Properties predicted by machine learning for materials that may not exist

Q: What does ML-r²SCAN+rVV10 give for orthorhombic Pb₂As₃O₆Cl [Pnma]?
A: The mass density is 6.02 g cm⁻³.